Learned estimates of DFT results for possibly hypothetical materials

Formula & Symmetry & Method & P-wave velocity V_P [km/s] \\
\hline
Pt4PbBi3 & No. 140 & ML-r²SCAN+rVV10 & 3.08 \\
Ti2IrSc3 & P63/mmc & ML-r2SCAN meta-GGA & 4.96 \\
Mo5C2 & No. 15 & ML-r2SCAN meta-GGA & 7.10 \\
ScTa6V6 & No. 99 & ML-r2SCAN meta-GGA & 4.44 \\
Ir6ZnGa4Al & P4mm & ML-r2SCAN meta-GGA & 4.92 \\
ScWB3 & No. 63 & ML-r2SCAN meta-GGA & 8.22 \\
La4BSb2 & I-42d & ML-r²SCAN+rVV10 & 3.78 \\
Pd2AuGa2 & No. 127 & ML-r2SCAN meta-GGA & 4.17 \\
Sc2NiGeSi3 & No. 63 & ML-r2SCAN meta-GGA & 6.77 \\
YNiZn11 & No. 12 & ML-r2SCAN meta-GGA & 4.78 \\
PbIF & P4/nmm & ML-r2SCAN meta-GGA & 2.43 \\
Pt3GaGe5 & No. 31 & ML-r2SCAN meta-GGA & 4.30 \\
ordered Mg4.5Zn0.5Si & No. 123 & ML-r2SCAN meta-GGA & 6.23 \\
AgSbZn6 & No. 187 & ML-r2SCAN meta-GGA & 3.66 \\
Ca2Mg3Ni2V & Cm & ML-r2SCAN meta-GGA & 5.01 \\
CsW2O2(PO4)(P2O7) & No. 13 & ML-r²SCAN+U & 4.05 \\
Zr2NiGa2 & No. 141 & ML-r2SCAN meta-GGA & 5.61 \\
Ir2ZnPt2 & No. 93 & ML-r2SCAN meta-GGA & 4.66 \\
Zr4CrSi5 & No. 12 & ML-r2SCAN meta-GGA & 7.01 \\
Ni2Hg8Te7PS4 & No. 166 & ML-r²SCAN+rVV10 & 2.79 \\
SrCaCoF6 & No. 73 & ML-r²SCAN+U & 5.51 \\
AgCrTaS4 & Imma & ML-r2SCAN meta-GGA & 4.61 \\
SrPtO3 & No. 63 & ML-r2SCAN meta-GGA & 5.48 \\
Ba9La3Ir4Pd8 & No. 123 & ML-r2SCAN meta-GGA & 2.96 \\